Machine-learning estimates, not calculations

[ML-estimated r2SCAN+rVV10] monoclinic NbTe2 (10-1)/rhombohedral SrSn2As2 (0001): work of interfacial separation = 0.31 J/m²
[ML-estimated r2SCAN+rVV10] P63/mmc Tc(0001) on Cmcm VB(010): work of interfacial separation = 5.7 J/m²
[ML-estimated r2SCAN+rVV10] cubic CoSi (111)/bcc Cs (110): work of interfacial separation = 1.32 J/m²
[ML-estimated r2SCAN+rVV10] orthorhombic PtO2 (100)/cubic K2PdCl6 (111): work of interfacial separation = 0.59 J/m²
[ML-estimated r2SCAN+rVV10] R-3m PdCoO2(01-12) on Fd-3m LiZn(110): work of interfacial separation = 2.61 J/m²
[ML-estimated r2SCAN+rVV10] Pm-3m LuPd(110) on P6/mmm YSi2(10-10): work of interfacial separation = 2.28 J/m²
[ML-estimated r2SCAN+rVV10] orthorhombic LiC (011)/cubic LiBr (110): work of interfacial separation = 0.37 J/m²
[ML-estimated r2SCAN+rVV10] cubic TaIr3 (111)/trigonal MgO2H2 (0001) (remark: this method failed a lab check: work of separation): work of interfacial separation = 0.53 J/m²
[ML-estimated r2SCAN+rVV10] tetragonal Nb4O5 (100)/rhombohedral BiFeO3 (11-20) (remark: this method failed a lab check: work of separation): work of interfacial separation = 2.82 J/m²
[ML-estimated r2SCAN+rVV10] hexagonal ZrNi3 (0001)/orthorhombic Mo2C (010): work of interfacial separation = 4.37 J/m²
[ML-estimated r2SCAN+rVV10] body-centered cubic Nb (110)/orthorhombic Ca2SiO4 (010) (remark: this method failed a lab check: work of separation): work of interfacial separation = 1.16 J/m²
[ML-estimated r2SCAN+rVV10] hexagonal close-packed Os (10-10)/trigonal Sb2Te (0001): work of interfacial separation = 2.16 J/m²
[ML-estimated r2SCAN+rVV10] Fm-3m KBr(100) on R3m RbIO3(11-20): work of interfacial separation = 0.29 J/m²
[ML-estimated r2SCAN+rVV10] Pm-3n V3Ge(110) on R-3m YOF(0001) (remark: this method failed a lab check: work of separation): work of interfacial separation = 0.98 J/m²
[ML-estimated r2SCAN+rVV10] tetragonal Ta3B2 (111)/tetragonal GeO2 (101) (remark: this method failed a lab check: work of separation): work of interfacial separation = 4.26 J/m²
[ML-estimated r2SCAN+rVV10] ε-Ni3N (0001)/orthorhombic WP2 (111): work of interfacial separation = 3.65 J/m²